# ML estimates for possibly hypothetical materials (not simulated directly)

Ba2RhO2 (#139) by ML-r2SCAN → stiffness matrix element C11 111 GPa
hafnium pentatelluride (#63) by ML-r2SCAN+rVV10 → stiffness matrix element C11 66 GPa
AgCrO2(PO4) (#14) by ML-r2SCAN → stiffness matrix element C11 94 GPa
Ta3Te2 (#164) by ML-r2SCAN → stiffness matrix element C11 177 GPa
Sr2PdP (#160) by ML-r2SCAN+rVV10 → stiffness matrix element C11 75 GPa
TiMoNi4 (F-43m) by ML-r2SCAN → stiffness matrix element C11 377 GPa
Ru6ZnSi5 (Immm) by ML-r2SCAN → stiffness matrix element C11 469 GPa
sodium tetrahydroxocuprate(II) (#33) by ML-r2SCAN → stiffness matrix element C11 78 GPa
Ag2HgSiTeS3 (#8) by ML-r2SCAN → stiffness matrix element C11 75 GPa
NiCsZrS3 (P-1) by ML-r2SCAN → stiffness matrix element C11 73 GPa
NdTa3O9 (#156) by ML-r2SCAN → stiffness matrix element C11 311 GPa
CaY2Sb2Te (#13) by ML-r2SCAN+rVV10 → stiffness matrix element C11 100 GPa
LaYTe (#139) by ML-r2SCAN+rVV10 → stiffness matrix element C11 83 GPa
NiRh2Bi6 (#51) by ML-r2SCAN → stiffness matrix element C11 124 GPa
Ti3VZnMo5 (#139) by ML-r2SCAN → stiffness matrix element C11 295 GPa
Ru2ZnPt (#63) by ML-r2SCAN → stiffness matrix element C11 407 GPa
Sr3Ir8B6 (#69) by ML-r2SCAN → stiffness matrix element C11 402 GPa
Ag3GaY5 (#189) by ML-r2SCAN → stiffness matrix element C11 97 GPa
LaIr4B4 (#86) by ML-r2SCAN → stiffness matrix element C11 330 GPa
FeMoCu (Imma) by ML-r2SCAN → stiffness matrix element C11 322 GPa
AlIr2Cu2 (C2/m) by ML-r2SCAN → stiffness matrix element C11 338 GPa
Hf2Mg2Al (#127) by ML-r2SCAN → stiffness matrix element C11 134 GPa
Rh2ZrSi (Cmcm) by ML-r2SCAN → stiffness matrix element C11 280 GPa
Zr4U4SiPS10 (#123) by ML-r2SCAN → stiffness matrix element C11 176 GPa